{"compound": "amorphous Ga60Al19B18Zr3 oxide", "method": "ML-r2SCAN+rVV10", "remark": "a learned potential made the glass", "mass density [g/cm³]": 4.35}
{"compound": "IrPtCa2N2", "space_group": "No. 47", "method": "ML-DFT (r2SCAN)", "bulk resistivity at room temperature [μΩ-cm]": 5.1}